Surrogate-model predictions

Crystal & Functional & Remark & Result \\
\hline
orthorhombic HfSi (001)/bcc Li (110) interface & ML-predicted r²SCAN+rVV10 & - & work of separation per unit area 1.83 J m-2 \\
tetragonal CuAl2 (101)/TiO2 (100) (P42/mnm) interface & ML-predicted r²SCAN+rVV10 & this method failed a lab check: work of separation & work of separation per unit area 1.28 J m-2 \\
Pm-3m ThTe(100) on Fd-3m LuIr2(100) & ML-predicted r²SCAN+rVV10 & - & work of separation per unit area 4.56 J m-2 \\
cubic Fe3O4 (111)/hexagonal MgB2 (0001) interface & ML-predicted r²SCAN+rVV10 & - & work of separation per unit area 3.63 J m-2 \\
cubic Mo3Ge (111)/zircon-type GdVO4 (100) interface & ML-predicted r²SCAN+rVV10 & this method failed a lab check: work of separation & work of separation per unit area 1.73 J m-2 \\
tetragonal Hf3Te2 (001)/scheelite-type SrZnF4 (001) interface & ML-predicted r²SCAN+rVV10 & this method failed a lab check: work of separation & work of separation per unit area 0.44 J m-2 \\
orthorhombic Rb2Se3 (010)/rhombohedral RbLaO2 (10-14) interface & ML-predicted r²SCAN+rVV10 & - & work of separation per unit area 0.5 J m-2 \\
tetragonal Ga2AsP (100) [zincblende (110)]/cubic ZnSe (110) interface & ML-predicted r²SCAN+rVV10 & - & work of separation per unit area 1.51 J m-2 \\
orthorhombic AgCuS (010)/β-ThCl4 (100) interface & ML-predicted r²SCAN+rVV10 & - & work of separation per unit area 0.45 J m-2 \\
orthorhombic Ba2ZnAs2 (010)/orthorhombic antiperovskite Sr3SiO (100) interface & ML-predicted r²SCAN+rVV10 & - & work of separation per unit area 0.72 J m-2 \\
hexagonal Mg (10-10)/C15 HfMo2 (111) interface & ML-predicted r²SCAN+rVV10 & - & work of separation per unit area 3.42 J m-2 \\
trigonal BaMg2P2 (10-11)/cubic CaSe (100) interface & ML-predicted r²SCAN+rVV10 & - & work of separation per unit area 0.79 J m-2 \\
hexagonal Pt2Si3 (10-10)/body-centered tetragonal In (001) interface & ML-predicted r²SCAN+rVV10 & - & work of separation per unit area 1.42 J m-2 \\
TaC (001) (rock salt structure)/Nb (110) interface & ML-predicted r²SCAN+rVV10 & this method has passed no lab check, and failed one on pairs that react & interface separation energy 3.7 J m-2 \\
Mo-terminated Mo3Si (001) (A15 structure)/Pd (111) interface & ML-predicted r²SCAN+rVV10 & this method has passed no lab check, and failed one on pairs that react & interface separation energy 4.15 J m-2 \\
cubic ScB12 (100)/hexagonal Nb3Te4 (10-10) interface & ML-predicted r²SCAN+rVV10 & - & work of separation per unit area 1.43 J m-2 \\